ML-r²SCAN+rVV10 predicts that an YZr2O5Cl(1 0 0) slab (space group #14) has an E_vac − E_VBM of 7.86 eV. ML-DFT (PBEsol) gives a Hg(NO3)I(1 1 1) slab (space group #62) an E_vac − E_VBM of 6.70 eV. ML-DFT (r2SCAN) gives a Li2ZnGeO4(1 0 1) slab (space group #82) an E_vac − E_VBM of 6.01 eV. ML-DFT (r2SCAN) gives a NaLu(SO4)2(1 0 1) slab (space group #82) an E_vac − E_VBM of 6.83 eV. ML-DFT (r2SCAN) predicts that a Ni3NbO6(0 1 0) slab (space group #2) has an E_vac − E_VBM of 5.66 eV. ML-DFT (r2SCAN) predicts that the (021) surface of LiMg2InO4 (space group Cmmm) has an E_vac − E_VBM of 5.42 eV. ML-r²SCAN+rVV10 predicts that an AgIn3P2Se2(0 0 1) slab (space group #115) has an E_vac − E_VBM of 5.79 eV. ML-DFT (r2SCAN) gives an Ag8CeO6(10-10) slab (space group #148) an E_vac − E_VBM of 5.45 eV. ML-r²SCAN+rVV10 gives the (01-12) surface of In2S3 (space group R-3c) an E_vac − E_VBM of 6.38 eV. ML-DFT (r2SCAN) gives a CdCa3(NH2)2F6(1 1 0) slab (space group #31) an E_vac − E_VBM of 5.36 eV. ML-DFT (r2SCAN) predicts that the (101) surface of CuMnRuO6 (space group C2/c) has an E_vac − E_VBM of 6.63 eV. ML-DFT (r2SCAN) predicts that a CsRbAc2Sn2Se6(1 0 -1) slab (space group #11) has an E_vac − E_VBM of 4.07 eV. ML-r²SCAN+rVV10 gives a KAg2AsO4(0 0 1) slab (space group #121) an E_vac − E_VBM of 5.12 eV. ML-r²SCAN+rVV10 gives the (110) surface of AgInCl2 (space group P213) an E_vac − E_VBM of 5.82 eV. ML-DFT (r2SCAN) predicts that a CeGaTe2(0001) slab (space group #166) has an E_vac − E_VBM of 4.32 eV. ML-r²SCAN+rVV10 predicts that the (0001) surface of Mg2Al2S2Se3 (space group P-3m1) has an E_vac − E_VBM of 5.23 eV. ML-DFT (r2SCAN) predicts that a PdAu2F8(1 1 1) slab (space group #14) has an E_vac − E_VBM of 8.20 eV. ML-r²SCAN+rVV10 gives the (310) surface of CaSi2O5 (space group I4/mmm) an E_vac − E_VBM of 6.44 eV. ML-r²SCAN+rVV10 gives a BaTeO4(1 0 0) slab (space group #14) an E_vac − E_VBM of 5.37 eV. ML-r²SCAN+U gives a RbPbBiF6(2 0 -1) slab (space group #8) an E_vac − E_VBM of 7.08 eV. ML-DFT (r2SCAN) gives a HgCdGeSe4(1 0 0) slab (space group #82) an E_vac − E_VBM of 5.97 eV. ML-r²SCAN+U+rVV10 gives a BiMnWO6(0 1 0) slab (space group #8) an E_vac − E_VBM of 6.36 eV. ML-DFT (r2SCAN) gives the (001) surface of Mg2CdZnO4 (space group I-42m) an E_vac − E_VBM of 5.44 eV. ML-DFT (r2SCAN) gives the (100) surface of SrCuRuO6 (space group C2) an E_vac − E_VBM of 5.89 eV.